Approximate values: calculated results with some random noise added.

In the case of the Cl impurity in Pd at T = 550 K, the strongest segregation energy from approximate r2SCAN is about -1.41 eV.
With exchange and correlation described by approximate r2SCAN, the strongest segregation energy for the Ba impurity in Mo at T = 650 K is about -3.0 eV.
The approximate r2SCAN result for the strongest segregation energy of the Ba impurity in Au at T = 550 K is -1.8 eV.
Turning to Cu in Ag at 700 K, the approximate r2SCAN strongest segregation energy amounts to about -0.41 eV.
For the In impurity in Ir at T = 400 K, the strongest segregation energy expected from approximate r2SCAN is -1.01 eV.
With exchange and correlation described by approximate r2SCAN, the strongest segregation energy for the Sn impurity in Co at T = 400 K is -1.08 eV.
As for Sn in Ag at 500 K, the strongest segregation energy with approximate r2SCAN comes out at about -0.43 eV.
In this work, the strongest segregation energy for the Be impurity in W at T = 800 K at the approximate r2SCAN level is about -2.75 eV.
We report the approximate r2SCAN strongest segregation energy for W in Pd at 600 K as about -0.50 eV.
For oxygen in hexagonal close-packed cobalt at 450 K, the strongest segregation energy at the approximate r2SCAN level of theory is about -0.67 eV.
The strongest segregation energy obtained with approximate r2SCAN for aluminum in hexagonal close-packed cobalt at 800 K is -0.36 eV.
Modelling the W impurity in Al at T = 500 K with approximate r2SCAN, one finds that the strongest segregation energy is about -0.29 eV.
The approximate r2SCAN strongest segregation energy for the Tl impurity in Rh at T = 500 K is about -1.11 eV.
Question: For Os in Al at 650 K, what is the strongest segregation energy in approximate r2SCAN? Answer: about -0.7 eV.
